K2RbCa9Np3O18 [R-3c]
functional: ML-r²SCAN
effective mass of electrons in the (001) plane: 19.6 m_e

KOsP₂S₈ [P3̄, no. 147]
functional: ML-r²SCAN
effective mass of electrons in the (001) plane: 3.0 m_e

GeIn₂Se [I4̄2d, no. 122]
functional: ML-r2SCAN+rVV10
effective mass of electrons in the (001) plane: 0.036 m_e

CuF₆NiSr [P3̄1c, no. 163]
functional: ML-r²SCAN
effective mass of electrons in the (001) plane: 27.4 m_e

BiCl3 [P-421m]
functional: ML-r2SCAN+rVV10
effective mass of electrons in the (001) plane: 0.96 m_e

GeNiO₃ [R3̄c, no. 167]
functional: ML-r2SCAN+U
effective mass of electrons in the (001) plane: 0.34 m_e

Cl₆SrUY [P3̄1c, no. 163]
functional: ML-r2SCAN+U
effective mass of electrons in the (001) plane: 2.77 m_e

AuCoF₆ [R3̄, no. 148]
functional: ML-r2SCAN+U
effective mass of electrons in the (001) plane: 3.7 m_e